Properties predicted by machine learning for known or invented materials (not calculations)

ML-r²SCAN+U+rVV10 run on ScInVCl6 (P-31c) finished: mh* = 5.7 m_0
ML-r²SCAN run on TiRh6Ga (P4/mmm) finished: ΔHf = -0.51 eV atom⁻¹
ML-r²SCAN run on Ag2HgSnS4 (C2/c), pair of Ag_Hg and Hg_Ag antisite defects, charge: 0 finished: site-exchange energy for two neighboring atoms = 0.12 eV
ML-r²SCAN with HSE06 band edges run on BaGeN2 (Cmce), vacant N site (Va_N) (remark: further charges may be stable) finished: ε(+/0) − Ev = 2.25 eV
ML-r²SCAN run on a-HfO2–crystalline Hf3SrN4 interface, interfacial oxygen 4.5 nm⁻² (remark: a learned potential made the glass) finished: ideal work of separation with unrelaxed surfaces = 4.68 J m⁻²
ML-r²SCAN run on Br dissolved in Mo at 450 K finished: free energy change per solute atom on segregation from the bulk to grain boundaries = -1.80 eV
ML-r²SCAN run on amorphous Sn42Al30W22Zn6 oxide (remark: a learned potential made the glass) finished: static dielectric constant = 12.1
ML-HSE06 run on MgSbO3F (Fdd2) finished: predicted band-gap energy = 3.71 eV
ML-r²SCAN+rVV10 run on NaGdSe2 (R-3m) (remark: without LO-TO splitting) finished: maximum zone-center phonon frequency (no LO-TO splitting) = 191 cm-1
ML-HSE06 run on Dy2Se2S (Immm) finished: ε_inf = 6.10
ML-r²SCAN+rVV10 run on amorphous Al24Se48Te28 (remark: a learned potential made the glass) finished: formation energy E_f = -0.42 eV atom⁻¹
ML-r²SCAN+rVV10 run on HoAuS2 (R-3m) finished: mh* = 0.59 m_0
ML-r²SCAN and r²SCAN+rVV10 run on C2H6LiN4O4P (Fdd2) finished: static dielectric constant κ = 4.55
an ML model of a learned potential run on amorphous silicon yttrium tantalum oxynitride (Y/(Si+Y+Ta) = 0.26, Ta/(Si+Y+Ta) = 0.05, N/(N+O) = 0.23) finished: ρ_mass = 3.58 g/cm^3
ML-r²SCAN run on ErSbTe (Pnma) finished: ε_inf = 18.8
ML-HSE06+SOC run on interface of HgS with MgSSe (Se fraction 0.3125), (110) orientation, at the in-plane lattice constant of MgS0.6875Se0.3125 (remark: this method failed a lab check) finished: valence band offset of the first layer with respect to the second layer = 1.27 eV
ML-HSE06 run on CaZr2SnO6 (Pmn21) finished: predicted band-gap energy = 3.44 eV
ML-HSE06+SOC run on interface of ZnSeTe (Te fraction 0.9375) with InP, (001) orientation, at the in-plane lattice constant of GaSb (remark: this method failed a lab check) finished: conduction band offset of the second layer with respect to the first layer = -1.02 eV
ML-r²SCAN run on (100)-oriented HoNbV4O13 surface (P21/c) finished: surface energy σ = 0.65 J m⁻²
ML-r²SCAN+rVV10 run on amorphous In0.43Sb0.28Ti0.24Se0.05 (remark: a learned potential made the glass) finished: formation energy E_f = -0.11 eV atom⁻¹
ML-r²SCAN+rVV10 run on amorphous Ag16Se55S29 (remark: a learned potential made the glass) finished: mass density ρm = 4.58 g/cm^3
ML-HSE06 run on LiCs5Br2Cl4 (Amm2) finished: predicted band-gap energy = 5.67 eV
ML-r²SCAN run on NiGe2SiO7 (P21) finished: conduction-band effective mass = 0.48 m_0
ML-r²SCAN run on a-HfO2–BaTa interface (remark: a learned potential made the glass; this method failed a lab check) finished: metal gate effective work function = 3.26 eV
ML-r²SCAN run on InTe2 (I4/mcm), (001) surface finished: surface energy σ = 0.16 J m⁻²
ML-r²SCAN with HSE06 band edges run on TiSe–SiGe(110) interface (remark: this method failed a lab check) finished: n-type Schottky barrier = 0.72 eV
ML-r²SCAN+rVV10 run on film of orthorhombic ZrGe2(021) on A15 Nb3Te(111) (remark: this method failed a lab check) finished: work of interfacial separation = 3.23 J m⁻²
ML-r²SCAN run on MoNb on amorphous SiO2 (remark: a learned potential made the glass) finished: ideal work of separation with unrelaxed surfaces = 2.02 J m⁻²
ML-r²SCAN run on Zr5NAs3 (P63/mcm) finished: predicted band-gap energy = 0.00 eV
ML-r²SCAN run on V3Sn–InAlAs2(001) interface finished: interfacial energy = 0.62 J m⁻²
ML-r²SCAN+rVV10 run on Ca2SiS4 (Ama2) finished: ΔHf = -1.74 eV atom⁻¹
ML-HSE06 run on (11-20)-oriented K6SrO4 surface (P63mc), from the bulk band edges finished: valence band maximum below the vacuum level = 2.48 eV